Estimates only: a machine-learned model predicted what each named method would give, and no value below is a calculation or measurement. Some random noise has been added.

Note that the surrogate r2SCAN interfacial dopant segregation energy for an interstitial Au atom at an interface site in the Ru2Si/SiGe(110) stack (remark: an idealized interface) is -2.28 eV.
At the surrogate HSE06 level, the binding energy (neutral pair relative to its separate neutral parts, positive if bound) for a pair of adjacent defects in germanium comprising La substituting for Ge and the Se_Ge substitutional defect is 2.4 eV.
Note on Mn substituting for Ge as a nearest neighbour of an extra O atom between lattice sites in Ge (Fd-3m): neutral-pair binding energy (positive when the pair is more stable than its separate neutral parts) with surrogate HSE06 is 1.06 eV.
We report the surrogate r2SCAN+rVV10 relaxed separation work for the Pt(111)/lithium niobate-type LiNbO3(11-20) interface with 12.2 atoms/nm² of F (remark: this method failed a lab check: a work of adhesion's change between two substrates) as 1.5 J/m2.
Density functional theory with surrogate r2SCAN puts the separation energy per unit area (after relaxation, impurity kept on the side that minimizes the energy) for a film of Ni(111) on Hf-ended SrHfO3(010) (orthorhombic perovskite structure) with F at 1/3 monolayer coverage at the interface (remark: not checked against measurements) at about 0.8 J/m2.
The surrogate HSE06 number for the neutral-state binding energy of Se occupying one Ge site and one Sc atom in an interstitial position side by side in SiGe, ordered as zinc blende (the real alloy is random) is 1.17 eV.
For an overlayer of Sn(100) on Al2O3(100) (β-gallia structure) with F at a dose of 9.2e14 cm^-2 at the buried interface (remark: this method failed a lab check: a work of adhesion's change between two substrates), the surrogate r2SCAN+rVV10 work of separation after relaxation is about 0.74 J/m².
System: one Li atom in an interstitial position at the Zr5Si3/Si(111) interface (remark: an idealized interface); functional: surrogate r2SCAN; minimum segregation energy (interface minus semiconductor interior, at the most favourable site): -1.0 eV.
The predicted pairwise binding energy for a pair of adjacent defects in silicon comprising an interstitial Al atom and Pt at an interstitial site (remark: all defects neutral), using surrogate HSE06, is about 0.8 eV.
The defect binding energy (pair and separate parts all uncharged, positive means bound) obtained with surrogate HSE06 for the 1NN complex of Mn at an interstitial site with one Na atom in place of a host Ge atom in Ge is 2.39 eV.
Based on surrogate r2SCAN+rVV10, the impurity-modified work of separation for Cr(110)/GeO2(110) (rutile structure) with 8.4e14 O atoms per square centimetre between film and substrate (remark: this method failed a lab check: a work of adhesion's change between two substrates) is estimated at 1.1 J/m².
The surrogate HSE06 prediction for the defect-pair binding energy (all species neutral, positive for attraction) of an extra C atom between lattice sites directly beside Zn occupying one Ge site in SiGe, ordered as zinc blende (the real alloy is random) is about 1.80 eV.
We report the surrogate HSE06 defect-pair binding energy for a single Cu interstitial and Au at an interstitial site on neighbouring sites in HfSiO4 (remark: all defects neutral) as about 3.27 eV.
